# Approximate values from a learned model for materials that may not exist (not calculations)

## YBi2BF12 (space group P3121)
ML-r2SCAN meta-GGA results
hole Frohlich coupling: 9

## RbH (space group Fm-3m)
ML-r2SCAN+rVV10 and r2SCAN results
hole Frohlich coupling: 3

## In$_{4}$Sn$_{3}$HSe$_{11}$ (space group P3$_{1}$, trigonal)
ML-r2SCAN+rVV10 and r2SCAN results
hole Frohlich coupling: 2.7

## Na$_{6}$Li$_{4}$Ag$_{4}$BrClO$_{6}$ (space group P$\bar{1}$, triclinic)
ML-r2SCAN meta-GGA results
hole Frohlich coupling: 6

## MgSe (space group I4/mcm, tetragonal)
ML-r2SCAN+rVV10 and r2SCAN results
hole Frohlich coupling: 2.1

## Ba$_{2}$ZrSe$_{4}$ (space group I4/mmm, tetragonal)
ML-r2SCAN+rVV10 and r2SCAN results
hole Frohlich coupling: 2.5

## RbAuH2 (space group I4/mcm)
ML-r2SCAN meta-GGA results
hole Frohlich coupling: 2.4

## La$_{3}$YSe$_{6}$ (space group R$\bar{3}$, rhombohedral)
ML-r2SCAN+rVV10 and r2SCAN results
hole Frohlich coupling: 2.4

## Ba$_{3}$Ca$_{8}$Sb$_{2}$Te$_{2}$S$_{6}$ (space group Cmce, orthorhombic)
ML-r2SCAN+rVV10 and r2SCAN results
hole Frohlich coupling: 1.9

## Ca$_{3}$WN$_{4}$ (space group Pmn2$_{1}$, orthorhombic)
ML-r2SCAN meta-GGA results
hole Frohlich coupling: 3.0

## Hf2TeMo2O11 (space group C2/c)
ML-r2SCAN meta-GGA results
hole Frohlich coupling: 6

## A-site-ordered spinel LiInCr$_{4}$S$_{8}$
ML-r2SCAN+rVV10 and r2SCAN results
hole Frohlich coupling: 0.9

## Ba$_{4}$HfAs$_{4}$ (space group P$\bar{4}$3n, cubic)
ML-r2SCAN+rVV10 and r2SCAN results
hole Frohlich coupling: 1.9

## Sc2S2(TeS3) (space group P21/c)
ML-r2SCAN meta-GGA results
hole Frohlich coupling: 1.3

## ZnGeAsN (space group Cc, monoclinic)
ML-r2SCAN meta-GGA results
hole Frohlich coupling: 0.30

## Rb$_{2}$NbAgSn$_{3}$Se$_{7}$S$_{4}$ (space group P1, triclinic)
ML-r2SCAN meta-GGA results
hole Frohlich coupling: 3.0